ML estimates.

[ML-r2SCAN+rVV10] amorphous silicon strontium calcium oxide (Sr/(Si+Sr+Ca) = 0.29, Ca/(Si+Sr+Ca) = 0.2) (remark: a learned potential made the glass): elastic modulus (E) = 66 GPa
[ML-r2SCAN with HSE06 band edges] Be5Au contact on β-Ga2O3(100) (remark: this method failed a lab check): n-type barrier height = -0.13 eV
[ML-r2SCAN+rVV10] 1L-BiOI on an In(101) electrode: unrelaxed W_sep = 0.32 J m⁻²
[ML-r2SCAN+rVV10 with HSE06 band edges] orthorhombic BaNb2O6(021) with a trigonal SrZn2P2(10-11) overlayer, fit 3: valence band discontinuity ΔE_v (positive if higher in SrZn2P2) = 4.04 eV